Compound, Space group, System, Method, Formation enthalpy [eV]
Ni7O13, P-1, "neutral Ni vacancy, Ni-rich", ML-r2SCAN+U, 4.57
Ni3CoGe8, "Pm-3m, cubic", "neutral missing Ge atom, Ge-rich growth conditions", ML-r2SCAN meta-GGA, 0.58